Surrogate-model predictions

crystal	symmetry	system	functional	remark	result
hexagonal La<sub>2</sub>O<sub>3</sub>	-	F on the O site next to the Cr interstitial (F<sub>O</sub>–Cr<sub>i</sub>)	ML-predicted hybrid DFT (HSE06)	shallow levels aren't counted	E(+5/+4) - E<sub>VBM</sub> 1.22 eV
anatase TiO<sub>2</sub>	-	Sn on the Ti site next to the Na interstitial (Sn<sub>Ti</sub>–Na<sub>i</sub>)	ML-hybrid DFT (HSE06)	-	binding energy (Sn<sub>Ti</sub><sup>×</sup> + Na<sub>i</sub><sup>•</sup> ⇌ (Sn<sub>Ti</sub>-Na<sub>i</sub>)<sup>•</sup>, positive means attraction) 0 eV
tetragonal TiSrO<sub>3</sub>	-	O-vacancy-assisted migration of O-site Ga, +1 charge state	surrogate hybrid DFT (HSE06)	-	migration barrier 1.67 eV
alpha-quartz SiO<sub>2</sub>	-	Be on the Si site next to the Fe interstitial (Be<sub>Si</sub>–Fe<sub>i</sub>)	ML-hybrid DFT (HSE06)	-	binding energy (Be<sub>Si</sub><sup>×</sup> + Fe<sub>i</sub><sup>•</sup> ⇌ (Be<sub>Si</sub>-Fe<sub>i</sub>)<sup>•</sup>, positive means attraction) 3.79 eV
zinc-blende GaAs	-	Cd on the Ga site next to Re on the Ga site (CdGa–ReGa)	ML-hybrid DFT (HSE06)	-	binding energy (Cd<sub>Ga</sub>′ + Re<sub>Ga</sub><sup>•</sup> ⇌ (Cd<sub>Ga</sub>-Re<sub>Ga</sub>)<sup>×</sup>, positive means attraction) 0.36 eV
rock-salt MgO	-	Mg-vacancy-assisted migration of Mg-site Cu, -3 charge state	estimated DFT (r2SCAN)	-	migration barrier 1.82 eV
β-SiC	-	Cr interstitial next to the Li interstitial (Cr<sub>i</sub>–Li<sub>i</sub>)	estimated hybrid DFT (HSE06)	-	binding energy (Cr<sub>i</sub><sup>••</sup> + Li<sub>i</sub><sup>•</sup> ⇌ (Cr<sub>i</sub>-Li<sub>i</sub>)<sup>•••</sup>, positive means attraction) -0.58 eV
θ-Al<sub>2</sub>O<sub>3</sub>	-	interstitial C diffusion, neutral	ML-DFT (r2SCAN)	-	migration barrier 1.52 eV
h-BN	P63/mmc	Ge on B's site next to interstitial vanadium (V, which isn't a vacancy)	estimated hybrid DFT (HSE06)	-	binding energy (neutral defects, positive means attraction) 3.19 eV
monoclinic HfO2	P21/c	N on O's site next to Te on O's site	ML-predicted hybrid DFT (HSE06)	shallow levels aren't counted	E(+5/+3) - E<sub>VBM</sub> 1.17 eV
cubic Y<sub>2</sub>O<sub>3</sub>	-	N on the O site next to Sn on the Y site (NO–SnY)	ML-hybrid DFT (HSE06)	-	binding energy (neutral defects, positive means attraction) 3.19 eV
HfZrO4	Pc	In on Hf's site next to Re on Zr's site, an ordered alloy	ML-hybrid DFT (HSE06)	-	binding energy (neutral defects, positive means attraction) 3.22 eV